# Predictions of a model fitted to DFT (not first-principles results)

We ran ML-DFT-HSE06 on Nb$_2$Sn$_4$O$_9$ (#165) and found that its Δn is 0.127.
When Ta$_4$Y$_{10}$O$_{25}$ (#6) is calculated with ML-r2SCAN shifted to the HSE06 gap, the direct absorption coefficient at 589 nm is 0.0 per μm.
We ran ML-DFT-r2SCAN on Rb2LiAlF6 (R-3m) and found that its Debye temperature θ$_D$ is 361 K.
When Sc$_2$BiSbO$_8$ (#65) is calculated with ML-DFT-r2SCAN, the refractive index (RI) is 2.21.
We ran ML-r2SCAN+U shifted to the HSE06 gap on MgScVN4 (C2) and found that its refractive index for 589 nm light polarised parallel to the c-axis is 3.45.
We ran ML-r2SCAN and HSE06 on ordered Zn$_{0.5}$Mg$_{0.5}$Cr$_2$Se$_4$ (#216) and found that its highest piezoelectric harvester figure of merit is 0.02 GPa.
We ran ML-DFT-r2SCAN on WPt$_4$Ru$_4$In$_4$Nb$_3$ (#11) and found that its interband contribution to ε$_2$ at 0.5 eV is 47.
When magnesium dimolybdate (#4) is calculated with ML-DFT-r2SCAN, the total IR intensity is 7176 km/mol.